ML-r2SCAN+rVV10 gives SnAg₂S₂O (Cmc2₁) an electron effective mass m_e* along the c direction of 0.181 m_e.
ML-r2SCAN gives KCaCO₃F (P-62m) an electron effective mass m_e* along the c direction of 0.59 m_e.
ML-r2SCAN+rVV10 gives B₄H₆CrO₅ (Pmn2₁) an electron effective mass m_e* along the c direction of 6.9 m_e.
ML-r2SCAN predicts that CaCl2F12 (P-3) has an electron effective mass m_e* along the c direction of 4.7 m_e.
ML-r2SCAN predicts that KCuHF6 (P1) has an electron effective mass m_e* along the c direction of 10.4 m_e.
ML-r2SCAN predicts that MnThRb₃F₉ (Cm) has an electron effective mass m_e* along the c direction of 0.84 m_e.
ML-r2SCAN+rVV10 gives CdK₂Br₄ (Cmmm) an electron effective mass m_e* along the c direction of 0.42 m_e.
ML-r2SCAN predicts that BiLaSrBaO₆ (Pc) has an electron effective mass m_e* along the c direction of 0.92 m_e.
ML-r2SCAN gives W₂Er₂Y₂SO₁₅ (P2₁/m) an electron effective mass m_e* along the c direction of 5.2 m_e.
ML-r2SCAN predicts that PbCsO₂ (Cmcm) has an electron effective mass m_e* along the c direction of 0.63 m_e.
ML-r2SCAN+rVV10 predicts that Ca₄SbSe₂ (Cmcm) has an electron effective mass m_e* along the c direction of 0.63 m_e.
ML-r2SCAN predicts that BaSnAs₂O₈ (P-3) has an electron effective mass m_e* along the c direction of 0.56 m_e.